ML-HSE06 hybrid DFT gives BaBr8Cs6 (space group Cm) an estimated energy gap of 5.48 eV.
ML-HSE06 hybrid DFT predicts that Ca9CdMo3O17 (space group Cm) has an estimated energy gap of 1.55 eV.
ML-HSE06 hybrid DFT predicts that Mg4O9Ta2 (space group P-3c1) has an estimated energy gap of 6.05 eV.
ML-HSE06 hybrid DFT predicts that CuZnAs2O7 (space group P-1) has an estimated energy gap of 4.03 eV.
ML-G0W0 with spin-orbit coupling gives AsGa2SbTe4Zn4 (space group C2) an estimated energy gap of 1.47 eV.
ML-HSE06 hybrid DFT gives Mg2Mn2O8SiTh (space group I4mm) an estimated energy gap of 3.06 eV.
ML-DD-r2SCANH predicts that LuO3Tm (space group C2) (remark: 4f levels left out) has an estimated energy gap of 6.72 eV.
ML-HSE06 hybrid DFT gives CuF7P (space group Imma) an estimated energy gap of 5.21 eV.
ML-G0W0 with spin-orbit coupling predicts that C9H9N3O6RbS2V (space group P-1) has an estimated energy gap of 3.87 eV.
ML-HSE06 hybrid DFT predicts that BeGeZn (space group F-43m) has an estimated energy gap of 0.05 eV.
ML-HSE06 hybrid DFT predicts that Ba7SrCu7CoO24 (space group R3m) has an estimated energy gap of 0.00 eV.
ML-HSEsol gives C3LaSc3 (space group R3c) an estimated energy gap of 0.96 eV.
ML-HSE06 hybrid DFT gives InOSc2Zr (space group P4_2/mmc) an estimated energy gap of 0.00 eV.
ML-HSE06 hybrid DFT gives Fe3MoP5 (space group P3m1) an estimated energy gap of 0.00 eV.
ML-HSE06 hybrid DFT gives SeTe4Zn5 (space group I-4) an estimated energy gap of 2.24 eV.
ML-HSE06 hybrid DFT predicts that Ca2Ge10Mo5Sr3 (space group P-1) has an estimated energy gap of 0.00 eV.
ML-HSE06 hybrid DFT predicts that Cl8Cs4K3Rb (space group R-3m) has an estimated energy gap of 6.28 eV.
ML-G0W0 with spin-orbit coupling gives LaPS4 (space group Pc) an estimated energy gap of 3.93 eV.
ML-HSE06 hybrid DFT predicts that AmCa3O10SbSe (space group Cc) has an estimated energy gap of 2.61 eV.
ML-HSE06 hybrid DFT predicts that O48PtSi22Sn (space group C2/m) has an estimated energy gap of 4.23 eV.
ML-GW (G0W0@r2SCAN) predicts that MgMn2RuSe4Zr (space group C2/m) has an estimated energy gap of 0.59 eV.
ML-DD-r2SCANH with spin-orbit coupling gives Be10Ca2N10Zn3 (space group P3m1) an estimated energy gap of 3.34 eV.
ML-HSE06+D3 gives Tc2O5(RuO4) (space group P21/c) an estimated energy gap of 1.58 eV.
ML-HSE06 hybrid DFT gives NO3WY (space group P4_1) an estimated energy gap of 4.23 eV.
ML-HSE06 hybrid DFT predicts that CuCa2F6 (space group P42/mnm) has an estimated energy gap of 4.65 eV.
ML-HSE06 hybrid DFT predicts that Ba8MoRhO2 (space group P2/m) has an estimated energy gap of 0.00 eV.
ML-HSE06 hybrid DFT predicts that BaCaV2Se7 (space group Pc) has an estimated energy gap of 1.19 eV.
ML-HSE06 hybrid DFT predicts that Mg4Se3Te (space group Pmn2_1) has an estimated energy gap of 3.47 eV.
ML-HSE06 hybrid DFT predicts that N3TlZr2 (space group P-3m1) has an estimated energy gap of 1.47 eV.
ML-DD-r2SCANH with spin-orbit coupling gives CsLaSe4Si (space group P2_1) an estimated energy gap of 3.90 eV.
ML-HSE06 hybrid DFT predicts that HfNb2Se6 (space group C2/m) has an estimated energy gap of 0.00 eV.
ML-HSE06 hybrid DFT predicts that BaH24Si4Sr3 (space group Pmmn) has an estimated energy gap of 4.47 eV.